ML estimates for possibly hypothetical materials (not first-principles results)

amorphous Nb50Cu25Bi25 oxide
functional: ML-r2SCAN with HSE06's shift
remark: a learned potential made the glass; this method failed a lab check
predicted optical gap E_opt from Tauc extrapolation: 3.72 eV

SrSnO3/LaIn0.25Y0.75O3 heterostructure (substrate: SrTi0.25Ge0.75O3(001))
functional: an ML model of a dielectric-dependent hybrid with spin–orbit coupling
remark: this method failed a lab check
VBM of SrSnO3 relative to LaIn0.25Y0.75O3: -0.85 eV

tetragonal Cs2Cd2AsP in P4mm
functional: ML-r2SCAN+rVV10
effective mass of holes: 0.55 m_0

CuPd(110) bonded to Ca-terminated CaSnO3(010)
functional: ML-r2SCAN+rVV10 with HSE06 band edges
n-SBH: 1.05 eV

cubic MgSe in Fm-3m, Se vacancy diffusion, ion charge: -2, path: the easiest
functional: ML-r2SCAN on a learned potential's paths
migration barrier: 1.52 eV

cubic Nb5Ir3(211) surface in Im-3m
functional: ML-r²SCAN
surface energy γ: 2.50 J/m²

orthorhombic MgCd3Se4(112) surface in Amm2, from the bulk band edges
functional: ML-HSE06
IP: 6.42 eV

a-SiO2/ScO_x/a-HfO2 (10.9×10¹⁴ Sc atoms/cm² in the interlayer)
functional: ML-r²SCAN
remark: a learned potential made the glass; this method failed a lab check; the HfO2 is largely crystalline
threshold voltage shift: -0.118 V

non-crystalline 41.8Al<sub>2</sub>O<sub>3</sub>·38.3SiO<sub>2</sub>·15.6ZrO<sub>2</sub>·4.3CaO
functional: ML-r2SCAN+rVV10
remark: a learned potential made the glass
E-modulus: 116 GPa

orthorhombic Ti3MoIr(131) surface in Cmcm
functional: ML-r²SCAN
r²SCAN ΔE_ads(H): -1.24 eV

P4_12_12 MgAs4(100)/Pm-3m BaSnO3(110) junction
functional: ML-r2SCAN+rVV10 with HSE06 band edges
VBM of MgAs4 relative to BaSnO3: 2.61 eV

orthorhombic Nb12RuMg3 in Pmmm
functional: ML-r²SCAN
ΔH_f: 0.01 eV atom⁻¹

hexagonal Sc3NiCoS7 in P6_3
functional: ML-r²SCAN
remark: without LO-TO splitting
highest Γ-point phonon frequency: 385 cm-1

RbNaCu2I4 in I222
functional: ML-r2SCAN+rVV10
effective mass of holes: 1.42 m_0

rhombohedral MgSiPo3 in R-3, Mg–Si antisite pair, charge: 0
functional: ML-r2SCAN+rVV10
formation energy of a close antisite pair: 1.00 eV

BaCd2As2 in P-3m1
functional: ML-r2SCAN and r2SCAN+rVV10
static k value: 20.0